Estimated by a model fitted to DFT

Within ML-predicted HSE06, B in place of one Ga atom paired with substitutional Mo on the Ga sublattice in monoclinic Ga2O3 is found to have a pair binding energy (B_Ga(0) + Mo_Ga(+3) → B_Ga–Mo_Ga(+3)) of 0.39 eV.

Within ML-estimated HSE06, the V_Ti defect adjacent to Sn occupying one Ti site in anatase (TiO2) is found to have a binding energy (positive if they attract) (Sn_Ti(0) + v_Ti(-4) → Sn_Ti–v_Ti(-4)) of 0.13 eV.

A nearest-neighbor pair of a S_O substitution and a N atom occupying an O site in wurtzite ZnO was studied in surrogate HSE06, where its Fermi-level-dependent binding energy at the valence band's top equals 0.54 eV.

The In_Sn-P_O pair in rutile SnO2 in P42/mnm was studied in estimated HSE06, where its binding energy (attraction positive) for In_Sn(0) + P_O(+5) → In_Sn–P_O(+5) equals 2.62 eV.

Iodine substituting for nitrogen next to a nitrogen interstitial in wurtzite AlN was studied in surrogate HSE06, where its charge-conserving binding energy for I_N(0) + N_i(-1) → I_N–N_i(-1) equals 2.45 eV.

The B_Zr-Ta_Hf complex in HfZrO4 in Pc (an ordered alloy) was studied in surrogate HSE06, where its binding energy of the complex formed via B_Zr(-1) + Ta_Hf(+1) → B_Zr–Ta_Hf(0) equals 0.53 eV.

Se on Si's site next to interstitial H in diamond cubic Si in Fd-3m was studied in ML-predicted HSE06, where its binding energy (positive if they attract) (Se_Si(+1) + H_i(-1) → Se_Si–H_i(0)) equals 1.42 eV.

Within ML-HSE06, a nearest-neighbor pair of a C_i interstitial and oxygen substituting for selenium in 2H-WSe2 is found to have a binding energy (positive if they attract) (between neutral defects) of 0.62 eV.

Within ML-predicted HSE06, the nearest-neighbour configuration of a single Ba atom replacing Mo and the Se_S substitutional defect in bulk 2H-MoS2 is found to have a stabilization energy of the pair in Ba_Mo(-1) + Se_S(0) → Ba_Mo–Se_S(-1) of 0.08 eV.

Within ML-predicted HSE06, Bi on Si's site next to Lu on Si's site in 4H-SiC is found to have a binding energy of the pair in charge state +1 of 0.12 eV.

Nitrogen substituting for tellurium paired with niobium substituting for zinc in cubic ZnTe was studied in ML-estimated HSE06, where its complex binding energy for total charge 0 equals 0.81 eV.

Within estimated HSE06, Sc occupying one Y site and interstitial Y side by side in cubic Y2O3 is found to have a binding energy (attraction positive) for Sc_Y(0) + Y_i(+3) → Sc_Y–Y_i(+3) of 0.59 eV.